Ca2HoTaO6 (P21) by ML-r2SCAN+U => hole mass 5.5 m0